Surrogate-model predictions

a film of CuInTe₂(110) on InS(010) was studied in estimated r2SCAN+rVV10, where its interface separation energy equals 0.61 J/m². Within estimated r2SCAN+rVV10, P4/mmm TiAl(101) on P4/mmm TiAlN2(110) [rock salt (100)] is found to have an interface separation energy of 1.88 J/m². R-3m B(01-12) on P42/mnm Bi2MgO6(100) was studied in estimated r2SCAN+rVV10, where its interface separation energy equals 5.06 J/m². Within estimated r2SCAN+rVV10, I4/mcm Ta2B(211) on Fm-3m YSb(100) is found to have an interface separation energy of 2.44 J/m². Within estimated r2SCAN+rVV10, Cmcm Pd3S(111) on P63/mmc Ti2GaN(0001) is found to have an interface separation energy of 4.71 J/m². a film of YPtSb(110) on LaSeF(101̄2) was studied in estimated r2SCAN+rVV10, where its interface separation energy equals 1.11 J/m². Within estimated r2SCAN+rVV10, a film of SiTe₂(0001) on Na₂S(110) (remark: this method failed a lab check: work of separation) is found to have an interface separation energy of 0.29 J/m². Within estimated r2SCAN+rVV10, a film of δ-NbN(100) on PtS(101) (remark: this method failed a lab check: work of separation) is found to have an interface separation energy of 1.87 J/m². Within estimated r2SCAN+rVV10, a film of BaSnO₃(110) on PrScO₃(001) is found to have an interface separation energy of 3 J/m². Fm-3m ZrB12(110) on Fdd2 Y3Ge5(001) was studied in estimated r2SCAN+rVV10, where its interface separation energy equals 2.15 J/m². Within estimated r2SCAN+rVV10, a film of β-W(100) on Ni₂B(101) is found to have an interface separation energy of 5.37 J/m². Within estimated r2SCAN+rVV10, a film of CaAg(001) on trigonal Si₃N₄(101̄0) (remark: this method failed a lab check: work of separation) is found to have an interface separation energy of 2.46 J/m².